ML estimates for known or invented materials (not simulated directly)

SrIn2SnGe (No. 6) by ML-DFT (r2SCAN) → estimated VBM–CBM gap 0.00 eV
TiTaGe2As2 (P4mm) by ML-DFT (r2SCAN) → estimated VBM–CBM gap 0.00 eV
Sr3UO6 (tristrontium uranate) (No. 15) by ML-DFT (r2SCAN) → estimated VBM–CBM gap 2.35 eV
Na12InB3S12 (No. 18) by ML-DFT (r2SCAN) → estimated VBM–CBM gap 2.95 eV